# Values estimated by a neural network for materials that may not exist

Calculations on Sr5V3O12Cl (space group P63/m) with ML-DFT (r2SCAN) yield an incompressibility of 67 GPa.
With ML-r2SCAN+rVV10, we obtain for Na₆Ga₂B₃H₁₂Cl₇ (space group P1̄, triclinic) an incompressibility of 18 GPa.
With ML-r2SCAN+rVV10, we obtain for Ag2Zn21Te22 (space group P1) an incompressibility of 52 GPa.
Calculations on Rb2ZnCl4 (space group Pnma) with ML-r2SCAN+rVV10 yield an incompressibility of 17 GPa.
With ML-DFT (r2SCAN), we obtain for MgMoB₄ (space group Pbam, orthorhombic) an incompressibility of 213 GPa.
With ML-DFT (r2SCAN), we obtain for ScZr₂Ru₃ (space group P4/mmm, tetragonal) an incompressibility of 181 GPa.
With ML-DFT (r2SCAN), we obtain for BaAl₃V₁₄Fe₂Ag₂ (space group P6/mmm, hexagonal) an incompressibility of 101 GPa.
With ML-DFT (r2SCAN), we obtain for Y₆GeIn₂ (space group P6̄2m, hexagonal) an incompressibility of 58 GPa.